Properties predicted by machine learning for known or invented materials (not simulated directly).

Task: estimate the ML-r²SCAN result for CaF₉Mg₂Rb₃ (P3̄m1).
Answer: mh* 7.8 m_e

Q: What does ML-r²SCAN give for AgGaMgTe₃ (C222₁)?
A: The electronic contribution to the dielectric constant from r2SCAN is 7.63.